Formula & Space group & Theory & Average energy of the polar longitudinal-optic modes [meV] \\
\hline
Nb$_{2}$Co$_{2}$GaSb & I$\bar{4}$2d & ML-r2SCAN & 39.2 \\
SrGaSnH & P3m1 & ML-r2SCAN & 35.6 \\
In$_{5}$As$_{5}$P$_{3}$S$_{2}$ & P2$_{1}$/c & ML-r2SCAN & 19.8 \\
KPrCdTe$_{3}$ & Cmcm & ML-r²SCAN+rVV10 and r²SCAN & 17.5 \\
K$_{6}$GdYAs$_{2}$S$_{11}$ & Fdd2 & ML-r²SCAN+rVV10 and r²SCAN & 26.5 \\
Mg$_{6}$PbO$_{8}$ & Fm$\bar{3}$m & ML-r2SCAN & 75.1 \\
Zn3Cd3Ge3S14 & I-4 & ML-r2SCAN & 26.3 \\
Sr$_{2}$Pt$_{3}$O$_{8}$ & C2/m & ML-r2SCAN & 47.7 \\